Estimated by a model fitted to DFT

Within estimated r2SCAN+rVV10, P63/mmc Ru(0001) on P4/mmm TiAlN2(110) [rock salt (100)] is found to have an interface separation energy of 2.76 J/m2.
Cmcm TiSi2(021) covered by I4/mcm Fe2B(211) was studied in estimated r2SCAN+rVV10, where its interface separation energy equals 3.56 J/m2.